Machine-learning estimates, not calculations

{"formula": "4H-SiC", "sg": "P63mc", "case": "yttrium at a carbon site beside substitutional carbon on the silicon sublattice", "xc": "surrogate HSE06", "remark": "shallow levels aren't counted", "thermodynamic +1/0 level above the valence band [eV]": 1.4}